Predictions of a model fitted to DFT for possibly hypothetical materials.

Crystal	Space group	Theory	Result
Rb₈CdBi₄Sb₂S₈	P1̄	ML-r²SCAN and r²SCAN+rVV10	optical dielectric constant 5.2
Cd₃V₄O₁₂F₂	C2/c	ML-r2SCAN meta-GGA	ion-clamped dielectric constant (r²SCAN) 3.9
Co8Cd7SnS4Se12	P1	ML-r2SCAN meta-GGA	ion-clamped dielectric constant (r²SCAN) 10
Ag₂HgSnS₄	Cm	ML-HSE06 hybrid DFT	optical dielectric constant 6.9
Ba8SrB6N12	Pm-3m	ML-r2SCAN meta-GGA	ion-clamped dielectric constant (r²SCAN) 4.2
BaMgCa2S4	Imma	ML-HSE06 hybrid DFT	optical dielectric constant 4.7
Na₂Ga₂SiP₄	P4̄2₁m	ML-r2SCAN meta-GGA	ion-clamped dielectric constant (r²SCAN) 8
Ti₂Co₂BiSb	Pm	ML-r2SCAN meta-GGA	ion-clamped dielectric constant (r²SCAN) 21
KBe₂P₃O₁₀	C2/c	ML-HSE06 hybrid DFT	optical dielectric constant 2.3
Rb₃Ba₆Nb₂ReO₁₇	C2/m	ML-HSE06, on the structure from r²SCAN+U	HSE06 electronic dielectric constant 3.6
RbCdHfF₇	Cmcm	ML-HSE06 hybrid DFT	optical dielectric constant 2.2
K₄SnSiSe₆	P1	ML-r2SCAN meta-GGA	ion-clamped dielectric constant (r²SCAN) 4.1
Sc₂In₄GeSe₈S₂	P3₂	ML-r²SCAN and r²SCAN+rVV10	optical dielectric constant 7.9
SrZr₂Se₂O₃	P2₁/c	ML-r2SCAN meta-GGA	optical dielectric constant 5.7
K₅MgCl₆F	I4₁/amd	ML-r2SCAN meta-GGA	ion-clamped dielectric constant (r²SCAN) 2.3
Rb2Mg5P4	Cmcm	ML-r2SCAN meta-GGA	optical dielectric constant 5.9
TiFeO₄	Cmmm	ML-HSE06, on the structure from r²SCAN+U	optical dielectric constant 7.9
Be3Hg9Se2S4O6	R-3m	ML-HSE06 hybrid DFT	optical dielectric constant 6.6
SnWO4	Ama2	ML-r²SCANh	optical dielectric constant 5.6
BaNb₂V₂O₁₁	R3̄m	ML-HSE06 hybrid DFT	optical dielectric constant 4.1
Rb2CdSnTe4	C2/c	ML-r2SCAN meta-GGA	ion-clamped dielectric constant (r²SCAN) 6.1
YBi₂InO₆	P2₁/c	ML-r2SCAN meta-GGA	optical dielectric constant 5.5
K₂RuI₂Cl₄	I4/mmm	ML-HSE06 hybrid DFT	optical dielectric constant 4.0
CsNaHfF₆	P3̄1c	ML-r2SCAN meta-GGA	optical dielectric constant 1.9
LiNb₂O₄N	P2₁/c	ML-r2SCAN meta-GGA	optical dielectric constant 5.9
GaInSb2	P-4m2	ML-r²SCAN and r²SCAN+rVV10	optical dielectric constant 16
K₃FeO₃	C2/m	ML-HSE06 hybrid DFT	optical dielectric constant 2.9
Sm₃AlO₆	R3̄	ML-HSE06 hybrid DFT	optical dielectric constant 3.7
Si2Se3	Pnma	ML-r²SCAN and r²SCAN+rVV10	optical dielectric constant 9
K₃Bi₂Cl₉	Pnma	ML-r2SCAN meta-GGA	ion-clamped dielectric constant (r²SCAN) 3.2
La₁₅Ta₂Nb₃O₃₅	C222₁	ML-r2SCAN meta-GGA	ion-clamped dielectric constant (r²SCAN) 4.4
K₂ScCuP₂	P4̄m2	ML-r²SCAN and r²SCAN+rVV10	optical dielectric constant 6.6